Rough figures, taken from calculations and perturbed at random

A complex of chlorine in place of one oxygen atom and a missing aluminum atom in α-Al2O3 in R-3c was studied in approximate HSE06 (remark: Cl_O–v_Al can rearrange into a lower defect), where its 0/-1 level, VBM-referenced equals 1.63 eV.

The S_C-N_i pair in 4H-SiC was studied in approximate HSE06 (remark: N_i can rearrange into a lower defect), where its binding energy, neutral complex from neutral partners equals 0.98 eV.

Within approximate HSE06, a nearest-neighbor pair of an O vacancy and a vacancy on the O site in baddeleyite-type HfO2 is found to have a ε(+2/+1) above the valence band maximum of 3.3 eV.

The Al_Zn-Sn_Zn complex in wurtzite ZnO was studied in approximate HSE06, where its energy released by the reaction Al_Zn(+1) + Sn_Zn(+2) → Al_Zn–Sn_Zn(+3) equals -1.16 eV.